ZnO(SeO₃) (space group #19) was studied in ML-HSE06 hybrid DFT, where its predicted E_gap equals 4.74 eV.
Within ML-HSE06 hybrid DFT, Ba₃Ga₂Sb₄ (space group #12) is found to have a predicted E_gap of 0.00 eV.
Within ML-HSE06 with spin-orbit coupling, Ti₃Ru₂Ir (space group #123) is found to have a predicted E_gap of 0.00 eV.
Within ML-HSE06 hybrid DFT, Fr₂Hf(BO₃)₂ (space group #166) is found to have a predicted E_gap of 5.41 eV.
Within ML-HSE06 hybrid DFT, C12H6N2O2S2 (space group P21/c) is found to have a predicted E_gap of 3.00 eV.
C₁₀H₁₀IO₅P (space group #2) was studied in ML-HSE06 hybrid DFT, where its predicted E_gap equals 4.03 eV.
Ag2SnTeS2 (space group Cc) was studied in ML-HSEsol, where its predicted E_gap equals 1.05 eV.
NH₄La₅O₆(OH)₄·2H₂O (space group #41) was studied in ML-HSE06 hybrid DFT, where its predicted E_gap equals 5.63 eV.
Within ML-HSE06 hybrid DFT, Am(CN₂)Cl (space group #11) is found to have a predicted E_gap of 2.11 eV.
Within ML-HSE06 hybrid DFT, KLiI3 (space group P1) is found to have a predicted E_gap of 2.28 eV.
Within ML-HSE06 hybrid DFT, Ta₅W₂ (space group #166) is found to have a predicted E_gap of 0.00 eV.
LaC3S2Br2Cl5 (space group P21/c) was studied in ML-HSE06 hybrid DFT, where its predicted E_gap equals 3.70 eV.
K₃Li₂CuF₉ (space group #164) was studied in ML-HSE06 hybrid DFT, where its predicted E_gap equals 0.00 eV.
Ge₂InSe₃ (space group #164) was studied in ML-HSE06 hybrid DFT, where its predicted E_gap equals 0.00 eV.
CuSc₂O₃(TeO₃) (space group #2) was studied in ML-HSE06 hybrid DFT, where its predicted E_gap equals 3.14 eV.
Within ML-HSE06 hybrid DFT, NaUI₆ (space group #12) is found to have a predicted E_gap of 1.69 eV.